Estimates for ideal, clean interfaces

[estimated r2SCAN+rVV10] CuSe₂(010) [Pnnm]/CuAl₂(101) [I4/mcm] interface: work of separation (WoS) = 1.6 J/m^2
[estimated r2SCAN+rVV10] Pd(111)/MgGa₂O₄(001) stack (remark: this method failed a lab check: a work of adhesion's change between two substrates): interfacial cleavage energy = 1.1 J/m^2
[estimated r2SCAN+rVV10] Pm-3m VTc(110) on P4/mmm FePt(101): work of separation (WoS) = 4.6 J/m^2
[estimated r2SCAN+rVV10] Ir₂Si(001) [Pnma]/RbCaF₃(110) [Pm3̄m] interface (remark: this method failed a lab check: work of separation): work of separation (WoS) = 0.7 J/m^2
[estimated r2SCAN+rVV10] Fm-3m GeTe(100) on P63/mmc BaAgSb(0001): work of separation (WoS) = 0.5 J/m^2
[estimated r2SCAN+rVV10] Ba₄As₂O(101) [I4/mmm]/Al₄CO₄(110) [Cmc2₁] interface: work of separation (WoS) = 1 J/m^2
[estimated r2SCAN+rVV10] Os(0001)/LaB₆(111) stack (remark: this method has passed no lab check, and failed one on pairs that react): interfacial cleavage energy = 3.2 J/m^2
[estimated r2SCAN+rVV10] Co₂MnSn(111) [Fm3̄m]/Al(111) [Fm3̄m] interface: work of separation (WoS) = 4 J/m^2
[estimated r2SCAN+rVV10] Au(111) [Fm3̄m]/Na(110) [Im3̄m] interface: work of separation (WoS) = 1.7 J/m^2
[estimated r2SCAN+rVV10] LiTl(100) [Pm3̄m]/MoP(101̄1) [P6̄m2] interface: work of separation (WoS) = 2 J/m^2
[estimated r2SCAN+rVV10] P-3m1 Ag2F(10-10) on Pm-3m YAg(110): work of separation (WoS) = 3.2 J/m^2
[estimated r2SCAN+rVV10] P63/mmc MoSe2(0001) on Pnma CaSnO3(001): work of separation (WoS) = 0.4 J/m^2
[estimated r2SCAN+rVV10] Pm-3m CoAl(110) on P21/c LaTaO4(001) (remark: this method failed a lab check: work of separation): work of separation (WoS) = 0.9 J/m^2
[estimated r2SCAN+rVV10] VRh₃(110) [Pm3̄m]/HgPo(110) [Fm3̄m] interface: work of separation (WoS) = 2.9 J/m^2
[estimated r2SCAN+rVV10] PrH₂(110) [Fm3̄m]/CoB(210) [Pnma] interface: work of separation (WoS) = 2.3 J/m^2
[estimated r2SCAN+rVV10] Cu(111) [Fm3̄m]/TiB₂(0001) [P6/mmm] interface: work of separation (WoS) = 4.5 J/m^2